Approximate values from a learned model for materials that may not exist.

Calculations on the cesium vacancy in Cs3B6SbAs [P2_1/c] with ML-r2SCAN+rVV10 with HSE06 band edges (remark: further charges may be stable) yield a (0/-) acceptor level above the valence band of 0.32 eV.
Calculations on Na vacancy in Na2ZnSnTe4 [I-4] with ML-DD-RSH-CAM (remark: further charges may be stable) yield a (0/-) acceptor level above the valence band of 0.32 eV.
With ML-HSE06 hybrid DFT, we obtain for a nickel dopant on an aluminum site in Al5Ga5As2C6 [P2_1] (remark: further charges may be stable) a (0/-) acceptor level above the valence band of 0.51 eV.
With ML-HSE06 hybrid DFT, we obtain for a nitrogen dopant on an oxygen site in Sr2BiScO6 [P2_1/c] (remark: further charges may be stable) a (0/-) acceptor level above the valence band of 2.27 eV.
Calculations on a nitrogen dopant on an oxygen site in YAsO4 (yttrium arsenate) [I4_1/amd] with ML-r2SCAN with HSE06 band edges (remark: further charges may be stable) yield a (0/-) acceptor level above the valence band of 2.96 eV.
With ML-r2SCAN with HSE06 band edges, we obtain for Cu on Ga's site in Cu3GaAl2Se6 [C2] (remark: further charges may be stable) a (0/-) acceptor level above the valence band of 0.52 eV.
Calculations on a cobalt dopant on an aluminum site in fluor-topaz (Al2SiO4F2) with ML-r2SCAN with HSE06 band edges (remark: further charges may be stable) yield a (0/-) acceptor level above the valence band of 3.68 eV.
With ML-r2SCAN with HSE06 band edges, we obtain for a sulfur-on-zinc antisite in Zn2GeS4 [Pmn2_1] (remark: further charges may be stable) a (0/-) acceptor level above the valence band of 1.99 eV.
With ML-r2SCAN+rVV10 with HSE06 band edges, we obtain for Cu vacancy in CuScGeSe3 [Cmcm] (remark: further charges may be stable) a (0/-) acceptor level above the valence band of 0.00 eV.
Calculations on a nitrogen dopant on a sulfur site in Cu2InGaS4 [I-4] with ML-DD-RSH-CAM (remark: further charges may be stable) yield a (0/-) acceptor level above the valence band of 1.47 eV.
With ML-HSE06 hybrid DFT, we obtain for a nitrogen dopant on a sulfur site in HfS2 (hafnium disulfide) [P-3m1] (remark: further charges may be stable) a (0/-) acceptor level above the valence band of 0.01 eV.
Calculations on an yttrium dopant on a barium site in Ba2CuH4Cl [R32] with ML-HSE06 hybrid DFT (remark: further charges may be stable) yield a (0/-) acceptor level above the valence band of 2.90 eV.